compound	theory	W_ad (unrelaxed) [J/m2]
Pd(100)/GeSe monolayer contact	ML-r2SCAN+rVV10	2.93